Calculated results with some random noise added

With approximate HSE06, we obtain for the N(O)–N(O) complex in ferroelectric orthorhombic HfO2 (remark: N_O–N_O(+4) may not be converged) a binding energy (positive if they attract) (N_O(+2) + N_O(+2) → N_O–N_O(+4)) of 2.49 eV.